Machine-learning estimates, not calculations

Q: What does ML-HSE06 give for Cd at a site normally held by Sn in the first coordination shell of N substituting for O in alpha-SnO (P4/nmm)?
A: The Fermi-level-dependent binding energy at the valence band's top is 0.34 eV.

Q: What does ML-predicted r2SCAN give for N atom at an interstitial site with charge +3 in HfO2 (P21/c) (monoclinic)?
A: The diffusion barrier is 1.91 eV.